Output of a DFT surrogate for possibly hypothetical materials (not calculations):

Calculations on Lu2Se in P63/mmc with ML-PBEsol yield a shear modulus μ of 38.3 GPa. Calculations on Sr14La4AlAg7Sn28Ir21 in I4/mmm with ML-r2SCAN yield a shear modulus μ of 35.9 GPa.